Approximate values: calculated results with some random noise added.

Approximate r2SCAN lowest energy found relative to the nearest pair (charge +2, 4.65 Å apart) for F on O's site next to Si on Sc's site in cubic Sc2O3 (Ia-3): about 0.77 eV.
With the approximate r2SCAN functional, the migration barrier (along [1 0 0]) for Cr migration by the interstitial mechanism in GeO2 (P42/mnm, rutile, charge +3, unpaired electrons: 3) works out to 1.75 eV.
Going by approximate HSE06, the transition level above valence band (0/-1) for F on O's site next to Li on Ga's site in beta-Ga2O3 (C2/m) should be about 1.7 eV.
According to approximate r2SCAN, the unrelaxed work of separation for Al3Si/a-Al2O3 (remark: a learned potential made the glass) equals 1.61 J/m².
At the approximate HSE06 level, the migration barrier (along [1 0 1]) for interstitial Ta (Ta(i)) diffusion in monoclinic zirconia (q = +2, unpaired electrons: 1) is about 2.85 eV.
System: a Vac(Ti)-H(i) pair in rutile (titanium dioxide) (remark: sensitive to the host's soft mode); functional: approximate HSE06; binding energy (positive if they attract) (Fermi level at mid-gap): about 0.88 eV.
The value we adopt for the approximate PBE0 binding energy (positive if they attract) (Al_Si(-1) + Sn_Si(0) → Al_Si–Sn_Si(-1)) of an Al(Si)-Sn(Si) pair in alpha-quartz silica is about 0.22 eV.
In this work, the shift of the band offsets (AlN less GaN) for a substitutional Sc impurity (Al or Ga site) at the AlN/GaN(0001) interface (at a coverage of 0.71 × 10¹⁴ atoms cm⁻²) at the approximate r2SCAN level is about -0.01 eV.
The approximate r2SCAN with HSE06 band edges result for the electron barrier of a Cd contact to GaAs(001) (remark: this method failed a lab check: a barrier's change between two contacts on one III–V crystal; this method failed a lab check: a barrier's change between two nitrides or other such compounds on Si or Ge) is about 1.03 eV.
Approximate r2SCAN migration barrier (in all three dimensions) for interstitial Ge (Ge(i)) diffusion in zinc blende gallium arsenide (q = +2): 1.23 eV.
Based on approximate r2SCAN+rVV10 with HSE06 band edges, the hole barrier from the lower sheet into the upper for the 2D heterostructure BiOCl/PtSeTe (remark: this method failed a lab check: barrier for holes) is estimated at 3.55 eV.
Result for the junction between the In0.5Ga0.5P layer and the underlying (001)-oriented GaAs, approximate r2SCAN level, valence band offset (In0.5Ga0.5P less GaAs): about -0.32 eV.
The entry for Mg on Hf's site next to W on Hf's site in HfZrO4 (Pc, an ordered alloy) records the approximate r2SCAN binding energy (positive if they attract) (Mg_Hf(-1) + W_Hf(+2) → Mg_Hf–W_Hf(+1)) as 0.7 eV.
As for a Hf(Si)-P(Si) pair in beta-silicon nitride, the binding energy (positive if they attract) (between neutral defects) with approximate HSE06 comes out at about 0.6 eV.
Method: approximate r2SCAN+rVV10 with HSE06 band edges; property: valence offset (film less substrate); structure: Bi2Sn2O7(110) (Fd-3m) on top of LaAlO3(11-20) (R-3c); value: -0.5 eV.
Result for Cu alloyed with K (T = 500 K), approximate r2SCAN level, free energy of segregation to grain boundaries: -1.71 eV.
